ML estimates for possibly hypothetical materials (not calculations):

According to an ML model of a dielectric-dependent hybrid with spin–orbit coupling, the junction between SrSn0.25Ti0.75O3 and La0.5Bi0.5Ga0.25Sc0.75O3, (001) orientation, at the in-plane lattice constant of YScO3 (remark: this method failed a lab check) has an electron barrier from the first layer into the second of 0.87 eV. According to an ML model of a dielectric-dependent hybrid with spin–orbit coupling, SrSnO3/K0.5Ag0.5Ta0.5Nb0.5O3 on CaHfO3(001) (remark: this method failed a lab check) has a hole barrier from the first layer into the second of -0.96 eV. At the ML-r2SCAN with HSE06 band edges level, a Cr substitutional on Ge in orthorhombic BaGeO3 in P212121 (at the defect's most favorable μ limit) (remark: further charges may be stable) shows a formation energy with Fermi level in mid gap of 0.63 eV. At the ML-HSE06 level, monoclinic KTl2BrF2 in P21/m shows a predicted band gap of 3.81 eV. According to ML-r2SCAN, the (001) surface of Li3La2V4O12 in P42/mmc has an adsorption energy of H2O by r2SCAN of -0.91 eV. At the ML-r2SCAN+rVV10 level, P63/mmc Ru(10-10) on I-42d CdGeAs2(110) (remark: this method failed a lab check) shows a work of separation of 3.08 J/m². According to ML-r2SCAN, cubic Zr7SiSe14S42O2 in Pa-3 has an electronic permittivity of 5.44. According to ML-r2SCAN, Eu on InAs(110) has an interface energy of -3.54 J/m². According to ML-r2SCAN+rVV10, amorphous Sn31Se69 (remark: a learned potential made the glass) has a density of 4.99 g/cm³. According to ML-r2SCAN+rVV10 with HSE06 band edges, the SrPd5 (10-10) [P6/mmm]/Bi2Se3 (0001) [R-3m] contact (remark: this method failed a lab check) has an electron barrier of -0.54 eV. At the ML-r2SCAN+U and HSE06 level, Na6Y4SiMo3O17 in Cc shows a static dielectric constant of 13.9. At the ML-r2SCAN level, skutterudite YRu4P12 shows a plasma frequency of 1.70 eV.